formula	space group	system	method	remark	result
Ba5VO6	C2/m	(10-1) surface, from the bulk band edges	ML-hybrid DFT (HSE06)	-	ionization potential (IP) 2.22 eV
LaAl0.25In0.75O3/KTaO3 heterostructure, strained to BiIn0.5Y0.5O3 (001)	-	-	an ML model of a dielectric-dependent hybrid + SOC	this method failed a lab check	CBO (KTaO3 relative to LaAl0.25In0.75O3) -1.71 eV